Read every value below as a machine-learned estimate of what the stated method would give, not as a calculation or measurement. Some random noise has been added.

For the neutral-pair binding energy of an extra Cu atom between lattice sites adjacent to one vanadium atom in an interstitial position in MoS2 (P63/mmc), ML-HSE06 yields about 0.09 eV.
With ML-HSE06, the complex binding energy (sum of the two neutral formation energies minus that of the neutral pair) for a pair of adjacent defects in In0.5Ga0.5As, with In and Ga in alternate (001) planes (the real alloy is mostly random) comprising one F atom in place of a host As atom and substitutional Si on the As site is 0.8 eV.
The pairwise binding energy obtained with ML-HSE06 for monolayer WS2 containing H substituting for S and Hf substituting for W as nearest neighbours (remark: all defects neutral) is about 1.22 eV.
System: a complex of Si at a site normally held by O and substitutional W on the Hf site at nearest-neighbour separation in polar orthorhombic HfO2; functional: ML-HSE06; pair binding energy (neutral charge states, negative if unbound): about -0.2 eV.
Based on ML-HSE06, the pairwise binding energy for S on the O sublattice and Au substituting for Ti side by side in anatase TiO2 (remark: all defects neutral) is estimated at 1.4 eV.
Result for InGaZnO4 (P2/m) containing interstitial Li and substitutional Se on the O site as nearest neighbours, ML-HSE06 level, pairing energy (isolated neutral defects minus neutral pair, positive if bound): about -0.07 eV.
We consider the nearest-neighbour configuration of Ti at a site normally held by Al and substitutional W on the Al site in Al2O3 (C2/m) (remark: all defects neutral), for which the ML-HSE06 defect-pair binding energy is 0.6 eV.
For the C_O substitutional defect and the F interstitial in adjacent positions in the CeO2 lattice, we find the ML-HSE06 neutral-state binding energy to be 0.67 eV.
Question: For F substituting for O and the Cd-on-Ge substitution on neighbouring sites in rutile GeO2 (remark: all defects neutral), what is the binding energy in ML-HSE06? Answer: 3.9 eV.
Within the ML-HSE06 approximation, the defect-pair binding energy (all species neutral, positive for attraction) for the Sc_Al substitutional defect paired with one Co atom in an interstitial position at nearest-neighbour distance in AlAs takes the value about 0.3 eV.
The association energy (energy released on pairing, with all species neutral) for a pair of adjacent defects in LaAlO3 (R-3c) comprising a single Co atom replacing Al and Bi occupying one La site, according to ML-HSE06, is 0.4 eV.
At the ML-HSE06 level, the neutral-pair binding energy (positive when the pair is more stable than its separate neutral parts) for Bi at a site normally held by Al and an empty As lattice site on neighbouring sites in zinc-blende AlAs is 2.5 eV.
Checked the ML-HSE06 neutral complex binding energy for Ru substituting for Zr directly beside an interstitial Li atom in monoclinic ZrO2 and got about 4.3 eV.
Evaluating the pair dissociation energy (energy needed to split the neutral pair into isolated neutral defects) for the Zr interstitial and one O atom in place of a host N atom in adjacent positions in the GaN lattice with ML-HSE06 gives 0.4 eV.
The ML-HSE06 prediction for the pair stabilization energy (energy saved by combining two neutral defects into a neutral complex) of the Co_Hf substitutional defect next to a single Sc interstitial in HfO2 (Pca21) is 7.42 eV.
Property: neutral-pair binding energy; system: the Ti interstitial paired with Be at a site normally held by Ti at nearest-neighbour distance in anatase TiO2; ML-HSE06 value: about 5.7 eV.
